Approximate values from a learned model for known or invented materials.

## SnPt6Mo [P4/mmm]
ML-r²SCAN results
absorption of a small sphere in water (700 to 1350 nm): 3.27 μm²/μm³